KZnZrF₇ (C2/m) | ML-r2SCAN+U+rVV10 | net spin moment: 0.000 Bohr magnetons per atom
CdSiO3 (C2/c) | ML-r2SCAN | average sound velocity: 3.33 km/s
melt-quenched amorphous tantalum titanium zirconium germanium oxide (Ti/(Ta+Ti+Zr+Ge) = 0.25, Zr/(Ta+Ti+Zr+Ge) = 0.17, Ge/(Ta+Ti+Zr+Ge) = 0.07) | ML-r2SCAN with HSE06's shift (remark: a learned potential made the glass; this method failed a lab check) | n at 633 nm: 2.156
ThCuSc (P-62m) | ML-r2SCAN | light transmittance τv of a 10 nm layer: 20.8 %
CeCaO₂F₂ (P4mm) | ML-r2SCAN+rVV10 | electron effective mass along the c axis: 37 m₀
Ba₂Ir₃O₈ (C2/m) | ML-r2SCAN | energy separation to the next valence band of the same spin: 0.063 eV
Ti3Zn4Cu4Ni28Pd18 (Immm) | ML-r2SCAN | spin polarization of the current: 42 %
AgSmGeSe₄ (P2₁2₁2₁) | ML-r2SCAN+rVV10 shifted to the HSE06 gap | α_dir(589 nm): 0.7 per μm
Cs₂Be₃SiP₄ (C222) | ML-r2SCAN + SOC | conduction-band spin-splitting coefficient α: 0.0629 eV Å
TiMnRh (I4mm) | ML-r2SCAN | interband ε2 averaged over 800–2500 nm: 37.5
Sr₆CrMn₂O₁₂ (C2/m) | ML-r2SCAN | shear-wave speed cs: 3.84 km/s
Sn₃Se₃S (Cmcm), neutral sulfur monovacancy (V_S) | ML-r2SCAN+rVV10 | change in total cell magnetization due to one vacancy: 0.001 Bohr magnetons